These calculated values have been blurred a little, so none is exact.

We consider Be on Si's site next to P on C's site in 4H-SiC (P63mc), for which the approximate DFT-HSE06 complex binding energy for Be_{Si}′ + P_{C}^{•} -> (Be_{Si}-P_{C})^{×} (positive means attraction) is about 1.20 eV.
The short answer is that the approximate DFT-r2SCAN E_seg at the most stable site for a solid solution of lead in cobalt at a temperature of 500 K is -1.3 eV.
According to approximate DFT-r2SCAN, the metastable charge-state transition level (3-/4-) referenced to the VBM for Hf-site Sr adjacent to Hf-site Sr in baddeleyite-type hafnium(IV) oxide equals 1.10 eV.
In the approximate DFT-r2SCAN description of vacancy-assisted diffusion of substitutional Au on Ni sites in cubic nickel (Ni) (Fm-3m, fcc), the solute–vacancy binding energy Eb (Eb > 0 for attraction) is 0.24 eV.
Approximate DFT-HSE06 | Ge on La's site next to N on O's site in hexagonal La2O3 (P-3m1) (remark: the host may rearrange around Ge_La–N_O(-2)) | complex binding energy for Ge_{La}′ + N_{O}′ -> (Ge_{La}-N_{O})′′ (positive means attraction) | 0.42 eV
At the approximate DFT-HSE06 level, the complex binding energy for neutral pair from neutral constituents (positive means attraction) for Hf-site Nb adjacent to Hf-site Sc in monoclinic hafnium(IV) oxide (P21/c) is 3.3 eV.
For the complex binding energy for neutral pair from neutral constituents (positive means attraction) of Ti-site Mg adjacent to a Sr vacancy defect in antiferrodistortive strontium titanium trioxide (remark: sensitive to the host's soft mode; the perfect host can distort, which the reference lacks; the host may rearrange around Mg_Ti–v_Sr(0); the host may rearrange around Mg_Ti(0); the host may rearrange around v_Sr(0)), approximate DFT-HSE06 yields about 0.96 eV.
Going by approximate r2SCAN (Ansatz, on a learned potential's structure, grain ang: 15, mesh ang: 32, relaxed ang: 10), the average segregation energy per defect for a Σ19(331) boundary in rhodium with nitrogen occupying interstitial position 1 should be -0.87 eV.
Property: complex binding energy for neutral pair from neutral constituents (positive means attraction); system: Hf-site La adjacent to Hf-site Ti in monoclinic hafnium zirconate (HfZrO4) (Pc, ordered alloy); approximate DFT-HSE06 value: about 0.4 eV.
Modelling Zr3Rh/amorphous ZrO2 (remark: a learned potential made the glass) with approximate DFT-r2SCAN, one finds that the work of separation W_sep without relaxation is about 3.86 J/m^2.
The predicted interface separation energy for hexagonal Tc(0001) with a rhombohedral PdCoO2(01-15) overlayer, using approximate r2SCAN+rVV10, is about 3.5 J/m^2.
Question: For Si0.75Ge0.25 on (001) Si with N substitution for either Ge or Si at the interface (1.69·10¹⁴ at./cm²) (remark: another sort of site lies lower; the alloy is an ordered stand-in; a nearly equal site gives another shift), what is the ΔE (interface interstitial minus main interface site) in approximate DFT-HSE06? Answer: about -0.4 eV.
Within the approximate dielectric-dependent hybrid+SOC approximation, the CBO (KTaO3 − Ba0.5Sr0.5Sn0.5Ti0.5O3) for Ba0.5Sr0.5Sn0.5Ti0.5O3/KTaO3 on KTaO3(001) (remark: this method failed a lab check: barrier for electrons) takes the value about -1.49 eV.
For a system consisting of interstitial chlorine at the interface of germanium grown on (111)-oriented silicon (1.95·10¹⁴ at./cm²) (remark: another sort of site lies lower), the approximate DFT-HSE06 partitioning energy (bulk Ge minus bulk Si) is about -0.24 eV.
According to approximate DFT-HSE06, the segregation energy E_seg from the Si0.5Ge0.5 interior for Si0.5Ge0.5 on (001) Si with N substitution for either Ge or Si at the interface (1.69·10¹⁴ at./cm²) (remark: another sort of site lies lower; the alloy is an ordered stand-in) equals about -0.32 eV.
[approximate DFT-r2SCAN] The change in ΔEv and ΔEc (GaP − Si) for substitutional Pb on the Si site at the GaP/Si(001) interface (0.84·10¹⁴ at./cm²) is about 0.05 eV.
This section concerns Pbcn Mo2C(101) on P-6m2 MoP(10-11), whose interface separation energy in approximate r2SCAN+rVV10 is about 4.22 J/m^2.
